Estimates, from a fitted model

Columns: ML-estimated incompressibility [GPa]; ML-estimated energy of formation [eV/atom]; ML-estimated total thermal conductivity [W/(m K)]
BI2.76Cl0.24, 7.7, -0.16, 1.3
Pt2SrSe3, 57, -0.9, 1.5
BaCsF3, 37, -3.6, 1.5
Ni2Ti3N, 200, -0.9, 7.2
Ga2.52Si1.48, 70, -0.03, 24
ReCoCa2O6, 170, -2.4, 2.9
OsN3, 150, 0.45, 34
Br3N (space group P-6m2, no. 187), 7.8, 0.19, 1.4
GaRh3Nd, 140, -0.70, 15
RhSGe, 140, -0.60, 12
VF, 80, -2.0, 9
silicon tetrahydride, 3.5, 0.03, 6.9
PdNiGd, 110, -0.63, 16
H2Cl, 4.6, -0.34, 3.1
HoCo1.85Sc0.15Ge2 (space group I4/mmm, no. 139), 130, -0.63, 21
Ho2Si2S7, 53, -1.5, 1.6
InGaAuTa, 140, -0.18, 21
Ti4Sm2O11 (space group C2/c, no. 15), 160, -3.5, 2.3
BaSr0.98Ca0.02Si4O4N4, 100, -2.3, 3.3
Cs3ScF6, 27, -3.6, 0.9
Fe4InLiO8, 160, -1.8, 5.4
Na2Yb2Sr3S7, 53, -2.2, 2.1
Zr3SiC2, 170, -1.0, 28
Co0.03Mg0.97TiO3, 170, -3.2, 5.6
Ni3Re4BaC2O22, 55, -1.7, 2.3
AlTiTaN, 200, -1.0, 27
CoV6O16Cl, 68, -2.2, 2.4
SnSrBa, 26, -0.70, 0.8
Hg2In, 42, -0.07, 31
Sn(Fe3S4)2, 65, -0.55, 2.1
Be0.95Hg0.05Se (space group F-43m, no. 216), 80, -0.9, 16
Fe3Ga2Si3S12, 46, -0.8, 2.1